Estimates for ideal, clean interfaces

With estimated r2SCAN+rVV10, we obtain for a P6₃/mmc vanadium phosphide (101̄0)/I4₁/amd hafnium silicate (100) junction (remark: this method failed a lab check: work of separation) a W_sep of 0.9 J/m2.
Calculations on a P4₂/mnm tin dioxide (101)/R3̄m strontium orthovanadate (0001) junction with estimated r2SCAN+rVV10 yield a W_sep of 1 J/m2.
Calculations on lithium(110) on a lithium oxide (111) substrate with estimated r2SCAN+rVV10 (remark: this method failed a lab check: a work of adhesion's change between two substrates) yield a W_sep of 0.39 J/m2.
Calculations on Pm-3m CoAl(100) on P4/nmm ZrS(001) with estimated r2SCAN+rVV10 yield a W_sep of 3.06 J/m2.
Calculations on a P4₂/mnm molybdenum dioxide (100)/I4̄2m Cu₂CdSnTe₄(101) junction with estimated r2SCAN+rVV10 (remark: this method failed a lab check: work of separation) yield a W_sep of 0.55 J/m2.
Calculations on a F4̄3m indium arsenide (110)/Fm3̄m cesium zirconium chloride (110) junction with estimated r2SCAN+rVV10 yield a W_sep of 0.16 J/m2.
Calculations on a Pm3̄n V₃Sn(111)/P6₃mc lead iodide (0001) [4H polytype] junction with estimated r2SCAN+rVV10 (remark: this method failed a lab check: work of separation) yield a W_sep of 0.87 J/m2.
With estimated r2SCAN+rVV10, we obtain for a P6₃/mmc cadmium(101̄0)/P6₃/mmc hafnium(101̄0) junction a W_sep of 2.67 J/m2.
Calculations on a Fm3̄m aluminum(110)/Pnma strontium stannate (001) junction with estimated r2SCAN+rVV10 (remark: this method failed a lab check: work of separation) yield a W_sep of 2.37 J/m2.
With estimated r2SCAN+rVV10, we obtain for Im-3m Cs(110) on P6/mmm NbB2(10-11) a W_sep of 0.91 J/m2.
Calculations on a P6₃/mmc InGaO₃(0001)/F4̄3m gallium nitride (110) junction with estimated r2SCAN+rVV10 yield a W_sep of 2.02 J/m2.
Calculations on an I4/mmm NbGa₃(001)/P4₃2₁2 silica(101) junction with estimated r2SCAN+rVV10 (remark: this method failed a lab check: work of separation) yield a W_sep of 1.66 J/m2.
Calculations on a Pm3̄m scandium trialuminide (111)/P6₃/mmc trititanium aluminide (0001) junction with estimated r2SCAN+rVV10 yield a W_sep of 3.68 J/m2.
With estimated r2SCAN+rVV10, we obtain for a P6₃/mmc zinc(0001)/Im3̄m niobium(100) junction a W_sep of 3.1 J/m2.
Calculations on a Cmcm hafnium digermanide (001)/P4/nmm calcium hydride chloride (001) junction with estimated r2SCAN+rVV10 (remark: this method failed a lab check: work of separation) yield a W_sep of 0.48 J/m2.
With estimated r2SCAN+rVV10, we obtain for a Fm3̄m PtSn₂(111)/R3̄m RbHoS₂(0001) junction (remark: this method failed a lab check: work of separation) a W_sep of 0.33 J/m2.
Calculations on P4/nmm NaMgAs(101) on F-43m CdSe(100) with estimated r2SCAN+rVV10 yield a W_sep of 0.87 J/m2.
Calculations on an Im3̄m tungsten(111)/P6₃mc zinc sulfide (0001)A junction with estimated r2SCAN+rVV10 (remark: this method failed a lab check: work of separation) yield a W_sep of 2.11 J/m2.
With estimated r2SCAN+rVV10, we obtain for a Pm3̄m NbIr₃(100)/Fd3̄m magnesium indium sulfide (100) junction (remark: this method failed a lab check: work of separation) a W_sep of 2.52 J/m2.
Calculations on a P6₃/mmc nickel antimonide (0001)/I4₁/amd scandium vanadate (100) junction with estimated r2SCAN+rVV10 (remark: this method failed a lab check: work of separation) yield a W_sep of 1.39 J/m2.
With estimated r2SCAN+rVV10, we obtain for a Fm3̄m holmium arsenide (100)/I4̄2d magnesium germanium arsenide (100) junction (remark: this method failed a lab check: work of separation) a W_sep of 0.98 J/m2.
With estimated r2SCAN+rVV10, we obtain for P21/m MoTe2(001) on Pmc21 AlGaN2(010) [wurtzite (10-10)] (remark: this method failed a lab check: work of separation) a W_sep of 0.45 J/m2.
Calculations on a Cmcm Zr₃AlN(001)/Fm3̄m niobium nitride (100) junction with estimated r2SCAN+rVV10 yield a W_sep of 2.75 J/m2.
Calculations on a P6₃/mmc Ta₂GaC(0001)/P4/nmm lead fluorobromide (001) junction with estimated r2SCAN+rVV10 (remark: this method failed a lab check: work of separation) yield a W_sep of 1.09 J/m2.
Calculations on Fm-3m Ir2P(110) on Fm-3m Pt(110) with estimated r2SCAN+rVV10 yield a W_sep of 4.42 J/m2.
With estimated r2SCAN+rVV10, we obtain for a P4₁2₁2 Ti₅Si₄(101)/P4̄2₁m barium trisulfide (001) junction (remark: this method failed a lab check: work of separation) a W_sep of 2.98 J/m2.
With estimated r2SCAN+rVV10, we obtain for a P3̄m1 lanthanum oxide (0001)/Pn3̄m cuprous oxide (111) junction a W_sep of 1.34 J/m2.
With estimated r2SCAN+rVV10, we obtain for an I4/mmm Y₂BiO₂(101)/P3̄1m ditantalum nitride (112̄1̄) junction a W_sep of 1.82 J/m2.
With estimated r2SCAN+rVV10, we obtain for P-6m2 LiPd(10-11) on Pna21 MgSiN2(010) (remark: this method failed a lab check: work of separation) a W_sep of 1.66 J/m2.
Calculations on a P4/mmm PdHg(101)/R3̄m Bi₃Se₄(0001) junction with estimated r2SCAN+rVV10 yield a W_sep of 0.64 J/m2.
With estimated r2SCAN+rVV10, we obtain for a Fdd2 Y₃Ge₅(001)/F4̄3m zinc sulfide (110) junction (remark: this method failed a lab check: work of separation) a W_sep of 0.77 J/m2.
Calculations on a Pm3̄m CuAu₃(110)/Im3̄m tantalum(110) junction with estimated r2SCAN+rVV10 yield a W_sep of 4.11 J/m2.